| compound | symmetry | system | theory | remark | result |
|---|---|---|---|---|---|
| a-SiO2–SrO–Al2O3 (46.2 mol% SiO2, 44 mol% SrO, 9.9 mol% Al2O3) | - | - | ML-DFT-r2SCAN | a learned potential made the glass | estimated band gap including tail states 4.2 eV |
| CaTa4O11 | P6322, #182 | interstitial Cu (Cu_i) | an ML model of the study of a defect (r2SCAN, against HSE06's band edges) | further charges may be stable | defect formation energy E_f (EF at midgap, most favorable chemical potentials) 0.6 eV |
| Sr6La2ScO9 | Cc, #9 | (010) slab | ML-RPBE | - | DFT-RPBE adsorption energy E_ads of O -1.6 eV |
| Th5Se4 | P21/c, #14 | (10-1) slab | ML-DFT-r2SCAN | - | work function φ 2.9 eV |
| SrNi2ZnS4 | I222, #23 | - | ML-DFT-r2SCAN | - | high-frequency relative permittivity 7.8 |
| palladium (111)–ML bismuth selenide interface | - | - | ML-r2SCAN+rVV10 with HSE06 band edges | this method failed a lab check | n-type barrier height -0.5 eV |
| Zn2GeSiN4 | I-42m, #121 | (102) slab | ML-DFT-r2SCAN | - | ionization potential 5.5 eV |
| a-HfO2–SiO2–Al2O3 (63.2 mol% HfO2, 31.6 mol% SiO2, 5.3 mol% Al2O3) | - | - | ML-r2SCAN+rVV10 | a learned potential made the glass | mass density 6.7 g/cm^3 |